Values estimated by a neural network for materials that may not exist (not simulated directly):

ML-HSE06 predicts that HfZr₂SiO₈ (I4̄2m) (remark: without LO-TO splitting) has a highest Γ-point phonon frequency of 861 1/cm.
ML-r²SCAN gives C15 yttrium dialuminide (remark: without LO-TO splitting) a highest Γ-point phonon frequency of 365 1/cm.
ML-r²SCAN gives MgPd₂P₂ (I4/mmm) (remark: without LO-TO splitting) a highest Γ-point phonon frequency of 461 1/cm.
ML-r²SCAN gives Mn₂VN₄ (P1̄) (remark: without LO-TO splitting) a highest Γ-point phonon frequency of 791 1/cm.
ML-r2SCAN+rVV10 gives Na₂TaCl₆ (P4/mnc) (remark: without LO-TO splitting) a highest Γ-point phonon frequency of 342 1/cm.
ML-r2SCAN+U gives LaO(O₂) (Pmmn) (remark: without LO-TO splitting) a highest Γ-point phonon frequency of 1072 1/cm.
ML-r2SCAN+rVV10 gives RhSbSe (Pca21) (remark: without LO-TO splitting) a highest Γ-point phonon frequency of 251 1/cm.
ML-r²SCAN gives SrAg₂O₄ (I4₁/a) (remark: without LO-TO splitting) a highest Γ-point phonon frequency of 601 1/cm.
ML-r2SCAN+U predicts that Y2Cd5O8 (Immm) (remark: without LO-TO splitting) has a highest Γ-point phonon frequency of 542 1/cm.
ML-r2SCAN+rVV10 predicts that Ag₂ZnSnS₄ (silver zinc tin sulfide) (I4̄2m) (remark: without LO-TO splitting) has a highest Γ-point phonon frequency of 350 1/cm.
ML-r²SCAN predicts that LaNd₇Sb₈O₃₂ (I4/m) (remark: without LO-TO splitting) has a highest Γ-point phonon frequency of 745 1/cm.
ML-PBEsol predicts that ordered In₁.₈₇₅Ga₀.₁₂₅O₃ (R3̄) (remark: without LO-TO splitting) has a highest Γ-point phonon frequency of 639 1/cm.